Learned estimates of DFT results (not calculations):

ML-HSE06+SOC run on Ga0.5625Al0.4375N/GaSb heterostructure on ZnO(0001) (remark: this method failed a lab check) finished: hole barrier from the first layer into the second = -2.01 eV
ML-r2SCAN run on Zn3Ni on amorphous HfSiO4 (remark: a learned potential made the glass; this method failed a lab check) finished: effective work function = 4.05 eV